Predictions of a model fitted to DFT for possibly hypothetical materials (not calculations).

Within ML-r²SCAN, BiRuY4 [C2/c, monoclinic] is found to have a spin polarization of the current of 0 %. Within ML-r²SCAN+rVV10, Br12NiSc7 [R-3, rhombohedral] is found to have a band gap pressure coefficient of -33 meV/GPa. Within ML-r²SCAN, Al2LaV [P4/mmm, tetragonal] is found to have a net spin moment of 0.000 Bohr magnetons per atom. a cubic Si(100)/α-CdP2(110) heterostructure was studied in ML-r²SCAN+rVV10 with HSE06 band edges, where its CBM of the film relative to the substrate equals -0.43 eV. Within ML-r²SCAN+U, CoLa2O6Rh [C2/m, monoclinic] is found to have a J_s of 0.324 T. Ag3AlSe4 [I-42m, tetragonal] was studied in ML-r²SCAN, where its elastic constant C13 equals 56 GPa. SbTaTe6V [P1, triclinic] was studied in ML-r²SCAN+rVV10, where its bare intraband plasma frequency ħω_p equals 1.38 eV. Within ML-r²SCAN+rVV10 shifted to the HSE06 gap, Ca5Sn2Te2 [Cmce, orthorhombic] is found to have a η_max of an ideal 0.5 μm thick solar cell (direct transitions only) of 26.2 %.